Task: estimate the ML-r²SCAN with HSE06 band edges result for ScSe in contact with 3C-SiC(001) (remark: this method failed a lab check).
Answer: electron barrier height 0.5 eV

Q: What does ML-r2SCAN meta-GGA give for AgPdPtF6 (P-1)?
A: The ε∞ (r2SCAN) is 5.4.

Q: What does ML-HSE06 hybrid DFT give for amorphous Se30S46Ge24 (remark: a learned potential made the glass)?
A: The predicted energy gap excluding band tails is 2.8 eV.

Q: What does ML-HSE06+SOC give for the InₓGa₁₋ₓAs (x = 0.25)/GaAs₁₋ₓPₓ (x = 0.4375) heterojunction grown on Ge(110) (remark: this method failed a lab check)?
A: The valence-band edge of In₀.₂₅Ga₀.₇₅As above that of GaAs₀.₅₆₂₅P₀.₄₃₇₅ is 0.3 eV.